Within an ML model of a dielectric-dependent hybrid + spin-orbit coupling, the interface of NaTaO<sub>3</sub> with Sr<sub>0.5</sub>Pb<sub>0.5</sub>TiO<sub>3</sub>, pseudomorphic on KTaO<sub>3</sub>(001) (remark: this method failed a lab check) is found to have a valence band offset (NaTaO<sub>3</sub> relative to Sr<sub>0.5</sub>Pb<sub>0.5</sub>TiO<sub>3</sub>) of -1.09 eV.

the interface of NaTa<sub>0.5</sub>Nb<sub>0.5</sub>O<sub>3</sub> with NaTa<sub>0.5</sub>Sb<sub>0.5</sub>O<sub>3</sub>, pseudomorphic on Sr<sub>0.5</sub>Pb<sub>0.5</sub>TiO<sub>3</sub>(001) was studied in an ML model of a dielectric-dependent hybrid + spin-orbit coupling (remark: this method failed a lab check), where its valence band offset (NaTa<sub>0.5</sub>Nb<sub>0.5</sub>O<sub>3</sub> relative to NaTa<sub>0.5</sub>Sb<sub>0.5</sub>O<sub>3</sub>) equals 0.45 eV.

Within an ML model of a dielectric-dependent hybrid + spin-orbit coupling, the interface of β-In<sub>0.25</sub>Ga<sub>1.75</sub>O<sub>3</sub> with β-Al<sub>1.25</sub>Ga<sub>0.75</sub>O<sub>3</sub>, pseudomorphic on β-Ga<sub>2</sub>O<sub>3</sub>(001) (remark: this method failed a lab check) is found to have a valence band offset (β-In<sub>0.25</sub>Ga<sub>1.75</sub>O<sub>3</sub> relative to β-Al<sub>1.25</sub>Ga<sub>0.75</sub>O<sub>3</sub>) of 0.19 eV.

the interface of PbSnO<sub>3</sub> with LaSc<sub>0.75</sub>Lu<sub>0.25</sub>O<sub>3</sub>, pseudomorphic on PrScO<sub>3</sub>(001) was studied in an ML model of a dielectric-dependent hybrid + spin-orbit coupling (remark: this method failed a lab check), where its valence band offset (PbSnO<sub>3</sub> relative to LaSc<sub>0.75</sub>Lu<sub>0.25</sub>O<sub>3</sub>) equals 0.31 eV.

the interface of Ca<sub>0.5</sub>Pb<sub>0.5</sub>Hf<sub>0.5</sub>Ti<sub>0.5</sub>O<sub>3</sub> with KTa<sub>0.5</sub>Sb<sub>0.5</sub>O<sub>3</sub>, pseudomorphic on BaHf<sub>0.25</sub>Ti<sub>0.75</sub>O<sub>3</sub>(001) was studied in an ML model of a dielectric-dependent hybrid + spin-orbit coupling (remark: this method failed a lab check), where its valence band offset (Ca<sub>0.5</sub>Pb<sub>0.5</sub>Hf<sub>0.5</sub>Ti<sub>0.5</sub>O<sub>3</sub> relative to KTa<sub>0.5</sub>Sb<sub>0.5</sub>O<sub>3</sub>) equals 1.47 eV.

the interface of La<sub>0.5</sub>Bi<sub>0.5</sub>LuO<sub>3</sub> with KNb<sub>0.75</sub>Sb<sub>0.25</sub>O<sub>3</sub>, pseudomorphic on PbTiO<sub>3</sub>(001) was studied in an ML model of a dielectric-dependent hybrid + spin-orbit coupling (remark: this method failed a lab check), where its valence band offset (La<sub>0.5</sub>Bi<sub>0.5</sub>LuO<sub>3</sub> relative to KNb<sub>0.75</sub>Sb<sub>0.25</sub>O<sub>3</sub>) equals 1.39 eV.

the interface of β-Al<sub>0.25</sub>In<sub>0.25</sub>Ga<sub>1.5</sub>O<sub>3</sub> with β-Al<sub>0.5</sub>Ga<sub>1.5</sub>O<sub>3</sub>, pseudomorphic on β-Al<sub>0.25</sub>Ga<sub>1.75</sub>O<sub>3</sub>(010) was studied in an ML model of a dielectric-dependent hybrid + spin-orbit coupling (remark: this method failed a lab check), where its valence band offset (β-Al<sub>0.25</sub>In<sub>0.25</sub>Ga<sub>1.5</sub>O<sub>3</sub> relative to β-Al<sub>0.5</sub>Ga<sub>1.5</sub>O<sub>3</sub>) equals -0.04 eV.

Within an ML model of a dielectric-dependent hybrid + spin-orbit coupling, the junction between BiAl₀.₇₅Lu₀.₂₅O₃ and LaAl₀.₇₅Sc₀.₂₅O₃, coherently strained to (001)-oriented SrTiO₃ (remark: this method failed a lab check) is found to have a valence band offset (BiAl<sub>0.75</sub>Lu<sub>0.25</sub>O<sub>3</sub> relative to LaAl<sub>0.75</sub>Sc<sub>0.25</sub>O<sub>3</sub>) of 0.63 eV.

Within an ML model of a dielectric-dependent hybrid + spin-orbit coupling, the interface of LaScO<sub>3</sub> with SrHf<sub>0.5</sub>Ti<sub>0.5</sub>O<sub>3</sub>, pseudomorphic on LaGa<sub>0.75</sub>Sc<sub>0.25</sub>O<sub>3</sub>(001) (remark: this method failed a lab check) is found to have a valence band offset (LaScO<sub>3</sub> relative to SrHf<sub>0.5</sub>Ti<sub>0.5</sub>O<sub>3</sub>) of 0.25 eV.

the interface of β-Ga<sub>2</sub>O<sub>3</sub> with β-Al<sub>1.5</sub>Ga<sub>0.5</sub>O<sub>3</sub>, pseudomorphic on β-AlGaO<sub>3</sub>(001) was studied in an ML model of a dielectric-dependent hybrid + spin-orbit coupling (remark: this method failed a lab check), where its valence band offset (β-Ga<sub>2</sub>O<sub>3</sub> relative to β-Al<sub>1.5</sub>Ga<sub>0.5</sub>O<sub>3</sub>) equals 0.29 eV.

Within an ML model of a dielectric-dependent hybrid + spin-orbit coupling, the interface of PbHfO<sub>3</sub> with BaZrO<sub>3</sub>, pseudomorphic on KTa<sub>0.5</sub>Sb<sub>0.5</sub>O<sub>3</sub>(001) (remark: this method failed a lab check) is found to have a valence band offset (PbHfO<sub>3</sub> relative to BaZrO<sub>3</sub>) of 1.06 eV.

the interface of β-Al<sub>1.25</sub>Ga<sub>0.75</sub>O<sub>3</sub> with β-Al<sub>0.75</sub>Sc<sub>0.25</sub>LaO<sub>3</sub>, pseudomorphic on β-Al<sub>1.5</sub>Ga<sub>0.5</sub>O<sub>3</sub>(010) was studied in an ML model of a dielectric-dependent hybrid + spin-orbit coupling (remark: this method failed a lab check), where its valence band offset (β-Al<sub>1.25</sub>Ga<sub>0.75</sub>O<sub>3</sub> relative to β-Al<sub>0.75</sub>Sc<sub>0.25</sub>LaO<sub>3</sub>) equals -0.28 eV.

Within an ML model of a dielectric-dependent hybrid + spin-orbit coupling, LaSc0.75In0.25O3/SrZrO3 on Ba0.5Sr0.5Hf0.25Sn0.75O3(001) (remark: this method failed a lab check) is found to have a valence band offset (LaSc<sub>0.75</sub>In<sub>0.25</sub>O<sub>3</sub> relative to SrZrO<sub>3</sub>) of 0.55 eV.

β-Al0.75In0.5Ga0.75O3/β-Al1.5In0.25Ga0.25O3 on β-Ga2O3(001) was studied in an ML model of a dielectric-dependent hybrid + spin-orbit coupling (remark: this method failed a lab check), where its valence band offset (β-Al<sub>0.75</sub>In<sub>0.5</sub>Ga<sub>0.75</sub>O<sub>3</sub> relative to β-Al<sub>1.5</sub>In<sub>0.25</sub>Ga<sub>0.25</sub>O<sub>3</sub>) equals 0.41 eV.

Within an ML model of a dielectric-dependent hybrid + spin-orbit coupling, LaAl0.25Sc0.75O3/La0.5Bi0.5Ga0.25Sc0.75O3 on LaScO3(001) (remark: this method failed a lab check) is found to have a valence band offset (LaAl<sub>0.25</sub>Sc<sub>0.75</sub>O<sub>3</sub> relative to La<sub>0.5</sub>Bi<sub>0.5</sub>Ga<sub>0.25</sub>Sc<sub>0.75</sub>O<sub>3</sub>) of -0.72 eV.

Within an ML model of a dielectric-dependent hybrid + spin-orbit coupling, the SrTiO3/BiAl0.25Sc0.75O3 heterojunction, (001) orientation, at the in-plane lattice constant of NaNbO3 (remark: this method failed a lab check) is found to have a valence band offset (SrTiO<sub>3</sub> relative to BiAl<sub>0.25</sub>Sc<sub>0.75</sub>O<sub>3</sub>) of -0.81 eV.

Within an ML model of a dielectric-dependent hybrid + spin-orbit coupling, the interface of Ba<sub>0.5</sub>Sr<sub>0.5</sub>ZrO<sub>3</sub> with Sr<sub>0.5</sub>Pb<sub>0.5</sub>HfO<sub>3</sub>, pseudomorphic on Sr<sub>0.5</sub>Pb<sub>0.5</sub>HfO<sub>3</sub>(001) (remark: this method failed a lab check) is found to have a valence band offset (Ba<sub>0.5</sub>Sr<sub>0.5</sub>ZrO<sub>3</sub> relative to Sr<sub>0.5</sub>Pb<sub>0.5</sub>HfO<sub>3</sub>) of -1.22 eV.

the interface of SrTi<sub>0.75</sub>Ge<sub>0.25</sub>O<sub>3</sub> with PbZrO<sub>3</sub>, pseudomorphic on SrTiO<sub>3</sub>(001) was studied in an ML model of a dielectric-dependent hybrid + spin-orbit coupling (remark: this method failed a lab check), where its valence band offset (SrTi<sub>0.75</sub>Ge<sub>0.25</sub>O<sub>3</sub> relative to PbZrO<sub>3</sub>) equals -0.77 eV.

Within an ML model of a dielectric-dependent hybrid + spin-orbit coupling, the interface of KTaO<sub>3</sub> with NaSbO<sub>3</sub>, pseudomorphic on SrTiO<sub>3</sub>(001) (remark: this method failed a lab check) is found to have a valence band offset (KTaO<sub>3</sub> relative to NaSbO<sub>3</sub>) of 0.53 eV.

the interface of SrHfO<sub>3</sub> with YSc<sub>0.5</sub>Lu<sub>0.5</sub>O<sub>3</sub>, pseudomorphic on KTaO<sub>3</sub>(001) was studied in an ML model of a dielectric-dependent hybrid + spin-orbit coupling (remark: this method failed a lab check), where its valence band offset (SrHfO<sub>3</sub> relative to YSc<sub>0.5</sub>Lu<sub>0.5</sub>O<sub>3</sub>) equals -0.83 eV.

Within an ML model of a dielectric-dependent hybrid + spin-orbit coupling, the interface of SrHfO<sub>3</sub> with LaScO<sub>3</sub>, pseudomorphic on Ba<sub>0.5</sub>Sr<sub>0.5</sub>Zr<sub>0.5</sub>Ti<sub>0.5</sub>O<sub>3</sub>(001) (remark: this method failed a lab check) is found to have a valence band offset (SrHfO<sub>3</sub> relative to LaScO<sub>3</sub>) of -0.53 eV.

Within an ML model of a dielectric-dependent hybrid + spin-orbit coupling, the interface of BiSc<sub>0.5</sub>In<sub>0.5</sub>O<sub>3</sub> with KNbO<sub>3</sub>, pseudomorphic on BiSc<sub>0.5</sub>In<sub>0.5</sub>O<sub>3</sub>(001) (remark: this method failed a lab check) is found to have a valence band offset (BiSc<sub>0.5</sub>In<sub>0.5</sub>O<sub>3</sub> relative to KNbO<sub>3</sub>) of 0.46 eV.

Within an ML model of a dielectric-dependent hybrid + spin-orbit coupling, the interface of PbZr<sub>0.75</sub>Sn<sub>0.25</sub>O<sub>3</sub> with Ba<sub>0.5</sub>Sr<sub>0.5</sub>Zr<sub>0.75</sub>Sn<sub>0.25</sub>O<sub>3</sub>, pseudomorphic on La<sub>0.5</sub>Bi<sub>0.5</sub>In<sub>0.5</sub>Y<sub>0.5</sub>O<sub>3</sub>(001) (remark: this method failed a lab check) is found to have a valence band offset (PbZr<sub>0.75</sub>Sn<sub>0.25</sub>O<sub>3</sub> relative to Ba<sub>0.5</sub>Sr<sub>0.5</sub>Zr<sub>0.75</sub>Sn<sub>0.25</sub>O<sub>3</sub>) of 1.10 eV.

Within an ML model of a dielectric-dependent hybrid + spin-orbit coupling, β-Al1.5Ga0.5O3/β-In0.25Ga1.75O3 on β-Al1.25In0.5Ga0.25O3(−201) (remark: this method failed a lab check) is found to have a valence band offset (β-Al<sub>1.5</sub>Ga<sub>0.5</sub>O<sub>3</sub> relative to β-In<sub>0.25</sub>Ga<sub>1.75</sub>O<sub>3</sub>) of -0.46 eV.

the interface of KNb<sub>0.75</sub>Sb<sub>0.25</sub>O<sub>3</sub> with SrZr<sub>0.25</sub>Sn<sub>0.75</sub>O<sub>3</sub>, pseudomorphic on Ba<sub>0.5</sub>Sr<sub>0.5</sub>TiO<sub>3</sub>(001) was studied in an ML model of a dielectric-dependent hybrid + spin-orbit coupling (remark: this method failed a lab check), where its valence band offset (KNb<sub>0.75</sub>Sb<sub>0.25</sub>O<sub>3</sub> relative to SrZr<sub>0.25</sub>Sn<sub>0.75</sub>O<sub>3</sub>) equals 0.37 eV.

AgNbO3/Sr0.5Pb0.5Hf0.25Ti0.75O3 on LaGaO3(001) was studied in an ML model of a dielectric-dependent hybrid + spin-orbit coupling (remark: this method failed a lab check), where its valence band offset (AgNbO<sub>3</sub> relative to Sr<sub>0.5</sub>Pb<sub>0.5</sub>Hf<sub>0.25</sub>Ti<sub>0.75</sub>O<sub>3</sub>) equals -0.19 eV.

Na0.5Ag0.5NbO3/KTa0.5Nb0.5O3 on SrTiO3(001) was studied in an ML model of a dielectric-dependent hybrid + spin-orbit coupling (remark: this method failed a lab check), where its valence band offset (Na<sub>0.5</sub>Ag<sub>0.5</sub>NbO<sub>3</sub> relative to KTa<sub>0.5</sub>Nb<sub>0.5</sub>O<sub>3</sub>) equals 0.86 eV.

the interface of β-Al<sub>0.5</sub>In<sub>0.25</sub>Ga<sub>1.25</sub>O<sub>3</sub> with β-Al<sub>1.5</sub>Ga<sub>0.5</sub>O<sub>3</sub>, pseudomorphic on β-Al<sub>1.25</sub>In<sub>0.25</sub>Ga<sub>0.5</sub>O<sub>3</sub>(010) was studied in an ML model of a dielectric-dependent hybrid + spin-orbit coupling (remark: this method failed a lab check), where its valence band offset (β-Al<sub>0.5</sub>In<sub>0.25</sub>Ga<sub>1.25</sub>O<sub>3</sub> relative to β-Al<sub>1.5</sub>Ga<sub>0.5</sub>O<sub>3</sub>) equals 0.27 eV.

Within an ML model of a dielectric-dependent hybrid + spin-orbit coupling, the interface of β-Al<sub>0.75</sub>In<sub>0.25</sub>GaO<sub>3</sub> with β-Al<sub>0.5</sub>Ga<sub>1.5</sub>O<sub>3</sub>, pseudomorphic on β-Ga<sub>2</sub>O<sub>3</sub>(−201) (remark: this method failed a lab check) is found to have a valence band offset (β-Al<sub>0.75</sub>In<sub>0.25</sub>GaO<sub>3</sub> relative to β-Al<sub>0.5</sub>Ga<sub>1.5</sub>O<sub>3</sub>) of 0.08 eV.

Within an ML model of a dielectric-dependent hybrid + spin-orbit coupling, β-AlIn0.5Ga0.5O3/β-Al1.25In0.5Ga0.25O3 on β-Al0.5Ga1.5O3(010) (remark: this method failed a lab check) is found to have a valence band offset (β-AlIn<sub>0.5</sub>Ga<sub>0.5</sub>O<sub>3</sub> relative to β-Al<sub>1.25</sub>In<sub>0.5</sub>Ga<sub>0.25</sub>O<sub>3</sub>) of 0.11 eV.

Within an ML model of a dielectric-dependent hybrid + spin-orbit coupling, the interface of KNb<sub>0.5</sub>Sb<sub>0.5</sub>O<sub>3</sub> with K<sub>0.5</sub>Na<sub>0.5</sub>SbO<sub>3</sub>, pseudomorphic on Ba<sub>0.5</sub>Sr<sub>0.5</sub>TiO<sub>3</sub>(001) (remark: this method failed a lab check) is found to have a valence band offset (KNb<sub>0.5</sub>Sb<sub>0.5</sub>O<sub>3</sub> relative to K<sub>0.5</sub>Na<sub>0.5</sub>SbO<sub>3</sub>) of 0.08 eV.

Within an ML model of a dielectric-dependent hybrid + spin-orbit coupling, the interface of β-Al<sub>1.5</sub>In<sub>0.25</sub>Ga<sub>0.25</sub>O<sub>3</sub> with β-AlGaO<sub>3</sub>, pseudomorphic on β-Al<sub>0.5</sub>In<sub>0.5</sub>GaO<sub>3</sub>(010) (remark: this method failed a lab check) is found to have a valence band offset (β-Al<sub>1.5</sub>In<sub>0.25</sub>Ga<sub>0.25</sub>O<sub>3</sub> relative to β-AlGaO<sub>3</sub>) of -0.21 eV.